Machine-learning estimates, not calculations

4H-SiC (No. 186), C-vacancy-assisted migration of C-site S, q=+2
functional: ML-estimated DFT (r2SCAN)
migration barrier: 4.78 eV